Approximate values: calculated results with some random noise added.

Estimated valence band offset (HfS2 relative to WSeS) for a bilayer with WSeS on top of HfS2 (remark: this method failed a lab check: barrier for holes) (approximate r2SCAN+rVV10 with HSE06 band edges): -1.34 eV.
For In0.0625Al0.9375As0.4375P0.5625/Al0.3125Ga0.6875As0.6875P0.3125 on GaAs(110), approximate HSE06+SOC gives the conduction band offset (Al0.3125Ga0.6875As0.6875P0.3125 relative to In0.0625Al0.9375As0.4375P0.5625) as 0.44 eV.
With exchange and correlation described by approximate r2SCAN+rVV10 with HSE06 band edges, the conduction band offset (In4Se3 relative to AgAlS2) for an orthorhombic In4Se3(100)/tetragonal AgAlS2(110) junction is about -1.2 eV.
Approximate HSE06+SOC predicts the valence band offset (ZnS0.0625Se0.9375 relative to ZnS0.625Te0.375) for the ZnS1−xSex (x = 0.9375)–ZnS1−xTex (x = 0.375) heterointerface, (001) orientation, at the in-plane lattice constant of ZnS0.625Te0.375 to be about -0.19 eV.
For a system consisting of ZnS0.25Te0.75/Hg0.125Cd0.875S0.9375Te0.0625 on InP(001), the approximate HSE06+SOC conduction band offset (Hg0.125Cd0.875S0.9375Te0.0625 relative to ZnS0.25Te0.75) is -1.14 eV.
For a complex of Ti incorporated on the Al sublattice and Hf incorporated on the Al sublattice in aluminum nitride, the (1+/0) defect level above the top of the valence band expected from approximate PBE0 is 4.76 eV.
For a system consisting of a complex of an O-site vacancy and Y incorporated on the La sublattice in hexagonal lanthanum oxide (P-3m1), the approximate hybrid DFT (HSE06) (0/2−) defect level above the top of the valence band is 4.53 eV.
For reference, the approximate hybrid DFT (HSE06) three-dimensional migration energy for migration of the Al interstitial in gallium antimonide (q = +1) is about 1.73 eV.
The approximate r2SCAN (VASP, on a learned potential's structure, cutoff ev: 450, grain ang: 14, mesh ang: 32, relaxed ang: 10, semicore: True) number for the grain boundary segregation energy per defect of the O-segregated Σ13(134) molybdenum grain boundary (interstitial position 1) is about -2.3 eV.
Approximate hybrid DFT (HSE06) puts the (2−/4−) defect level above the top of the valence band for Ge on La's site next to a vacancy of La in hexagonal La2O3 (P-3m1) (remark: the host may rearrange around Ge_La–v_La(-4); Ge_La–v_La(-4) may not be converged; Ge_La–v_La can rearrange into a lower defect) at 3.91 eV.
Turning to a complex of P incorporated on the Se sublattice and O incorporated on the Se sublattice in 2H-tungsten diselenide, the approximate hybrid DFT (HSE06) binding energy of the complex (energy released on pairing) for O_Se^{×} + P_Se^{×} → (O_Se-P_Se)^{×} amounts to about -0.3 eV.
For the Sn(100)/h-BN monolayer contact, the approximate r2SCAN+rVV10 with HSE06 band edges n-type Schottky barrier height is 2.41 eV.
Our approximate r2SCAN+rVV10 with HSE06 band edges estimate of the valence band offset (WSi2N4 relative to Bi2Te2Se) for a bilayer with Bi2Te2Se on top of WSi2N4 (remark: this method failed a lab check: barrier for holes) is 0.4 eV.
Approximate r2SCAN with HSE06 band edges puts the p-type Schottky barrier height for HfOs on GaN(0001) (remark: this method failed its lab check) at 2.48 eV.
